# Neural-network predictions (not calculations)

ML-DFT-r2SCAN run on Mg3Zn2Cr10S20 (space group P4_122) finished: effective mass of holes = 5.5 m0